Surrogate-model predictions

{"formula": "ZnSe", "sg": "F-43m", "case": "interstitial Hf (Hf_i) diffusion, zinc-blende, +4 charge state", "xc": "ML-r²SCAN", "migration barrier [eV]": 1.6}
{"formula": "wurtzite GaN", "sg": "P63mc", "case": "As on Ga's site next to F on N's site", "xc": "surrogate HSE06", "binding energy (positive if they attract) (Fermi level at the conduction band's bottom) [eV]": 1.77}